These notes report only estimates from a machine-learned model of what the named methods would give, not calculations or measurements. Some random noise has been added.

With estimated r2SCAN, the segregation energy (negative when the best interface site is more stable than a site inside the semiconductor) for the Ti interstitial at the interface that Si(001) forms with ZrGe2 (remark: an idealized interface) is about -1.1 eV.
The predicted defect binding energy (pair and separate parts all uncharged, positive means bound) for the W-on-Si substitution as a nearest neighbour of one Zr atom in an interstitial position in SiGe, using estimated HSE06, is 2.1 eV.
The predicted binding energy (cost of moving the two defects far apart, all species neutral) for the W interstitial in the first coordination shell of a vacant Zn site in ZnSe (F-43m), using estimated HSE06, is 4.3 eV.
Estimated HSE06 | a vacancy with one N and three Mg on neighbouring lattice sites in Ge (Fd-3m) | total complex binding energy (summed formation energies of the neutral constituents minus that of the neutral cluster) | 3.92 eV
The neutral complex binding energy that estimated HSE06 assigns to a single O atom replacing Se next to the Ga-on-W substitution in monolayer WSe2 is 0.5 eV.
For a system consisting of the W (bcc)/Si(111) interface with interstitial Hf (remark: an idealized interface), the estimated r2SCAN segregation energy (minimum dopant energy over interface sites minus its energy within the semiconductor) is about -1.94 eV.
In the estimated HSE06 description of a single Au atom replacing Si and one Mg atom in place of a host Si atom in adjacent positions in the silicon lattice, the neutral-state binding energy is about 1.3 eV.
In the estimated HSE06 description of the complex formed when an interstitial B atom joins a complex of one vacancy and three Se on adjoining lattice sites in Si (Fd-3m), the interstitial trapping energy (energy before capture minus energy after, neutral charge states throughout) is 1.47 eV.
Question: For interstitial Pt directly beside a single H atom replacing O in HfZrO4 (Pc), what is the neutral binding energy (referenced to the two isolated neutral defects, positive if pairing is favoured) in estimated HSE06? Answer: 4.96 eV.
For the Ta2B/Si(110) interface with the Mn interstitial (remark: an idealized interface), we find the estimated r2SCAN segregation energy per atom (most stable interface position minus a position inside the semiconductor) to be -2.44 eV.
Estimated r2SCAN+rVV10 relaxed work of adhesion for an overlayer of Pd(001) on wurtzite-type ZnO(10-10) with Cl at an areal density of 3.6 nm^-2 at the buried interface (remark: this method failed a lab check: a work of adhesion's change between two substrates): about 0.4 J/m².
System: substitutional Te immediately neighbouring the Cu interstitial in silicon (remark: all defects neutral); functional: estimated HSE06; defect-defect binding energy: 0.31 eV.
